Surrogate-model predictions

Pm3̄m YZn(110) grown on Pnma IrGe(101) / ML-predicted r²SCAN+rVV10 / work of separation W_sep 3.16 J/m²
Pm3̄m PdCu₃(110) grown on Cmcm KCuO₂(110) / ML-predicted r²SCAN+rVV10 (remark: this method failed a lab check: work of separation) / work of separation W_sep 1.31 J/m²
P6/mmm SrPd₅(0001) grown on Fm3̄m Pt(100) / ML-predicted r²SCAN+rVV10 / work of separation W_sep 3.92 J/m²
Ce(001) coating on TiAl-terminated Ti₃AlN(111) / ML-predicted r²SCAN+rVV10 (remark: this method has passed no lab check, and failed one on pairs that react) / work of separation W_sep 2.82 J/m²
F4̄3m VFeSb(110) grown on C2/c Ba₂ZnO₃(001) / ML-predicted r²SCAN+rVV10 / work of separation W_sep 1.58 J/m²
Fm-3m Ir(111) on C2/m HgCdO2(11-1) / ML-predicted r²SCAN+rVV10 (remark: this method failed a lab check: work of separation) / work of separation W_sep 1.64 J/m²
P6₃/mmc Ti₂InN(0001) grown on R3̄m As(0001) / ML-predicted r²SCAN+rVV10 / work of separation W_sep 2.84 J/m²
Fm3̄m TaN(100) grown on I4/mmm In(110) / ML-predicted r²SCAN+rVV10 / work of separation W_sep 1.23 J/m²
P4/mmm MnGa(001) on Fm-3m CoSi2(110) / ML-predicted r²SCAN+rVV10 / work of separation W_sep 3.76 J/m²
I4/mcm Mo₅Ge₃(100) grown on Pm3̄m YbHg(100) / ML-predicted r²SCAN+rVV10 / work of separation W_sep 2.46 J/m²
R3̄c Ti₂O₃(112̄0) grown on P6₃/mmc Hf₂S(0001) / ML-predicted r²SCAN+rVV10 / work of separation W_sep 2.91 J/m²
Pm3̄n Nb₃Sn(100) grown on Pm3̄m SrTiO₃(100) / ML-predicted r²SCAN+rVV10 (remark: this method failed a lab check: work of separation) / work of separation W_sep 2.68 J/m²
Sb(0001) coating on Ti₂N(111) / ML-predicted r²SCAN+rVV10 (remark: this method has passed no lab check, and failed one on pairs that react) / work of separation W_sep 1.47 J/m²
P3̄m1 SiTe₂(0001) grown on R3̄c InF₃(011̄2) / ML-predicted r²SCAN+rVV10 (remark: this method failed a lab check: work of separation) / work of separation W_sep 0.22 J/m²
I4/mmm Ba₃In₂O₆(001) grown on P3̄m1 Ba₅Ta₄O₁₅(0001) / ML-predicted r²SCAN+rVV10 / work of separation W_sep 0.81 J/m²
Fm3̄m Pd(110) grown on Pm3̄n Nb₃Sn(111) / ML-predicted r²SCAN+rVV10 / work of separation W_sep 5.01 J/m²
P2₁2₁2 Pd₇Se₄(100) grown on P2₁ HfZrO₄(001) [ferroelectric hafnia (100)] / ML-predicted r²SCAN+rVV10 (remark: this method failed a lab check: work of separation) / work of separation W_sep 1.04 J/m²
I-43m Li3NbO4(110) on F-43m CdS(110) / ML-predicted r²SCAN+rVV10 / work of separation W_sep 0.57 J/m²
Pm-3m VTc(110) on Pm-3m FeNi3(110) / ML-predicted r²SCAN+rVV10 / work of separation W_sep 5.21 J/m²
P6̄m2 LiPd(0001) grown on Pnma TiSi(001) / ML-predicted r²SCAN+rVV10 / work of separation W_sep 3.3 J/m²
P4/mmm CuAu(001) grown on P4/mbm V₃B₂(201) / ML-predicted r²SCAN+rVV10 / work of separation W_sep 4.09 J/m²
Fm-3m Au(100) on Pnma SrNbO3(010) / ML-predicted r²SCAN+rVV10 / work of separation W_sep 2.02 J/m²
Fm-3m YP(100) on F-43m ScPtSb(100) / ML-predicted r²SCAN+rVV10 (remark: this method failed a lab check: work of separation) / work of separation W_sep 1.33 J/m²
Pnma Ru₂Si(100) grown on Cmcm NiB(111) / ML-predicted r²SCAN+rVV10 / work of separation W_sep 4.29 J/m²